# ML estimates for real and hypothetical materials

crystal	space group	method	hydrostatic bulk modulus [GPa]
Bi9 Te1	Pmma	ML-DFT (r2SCAN)	34
Ba1 Be4 Cd4 Hf2 Pd2	P-62m	ML-DFT (r2SCAN)	79
Ba8Ca3La9Ag4	P4/mmm	ML-DFT (r2SCAN)	16
RaLaZn3Ge7P15	Amm2	ML-r2SCAN+rVV10	66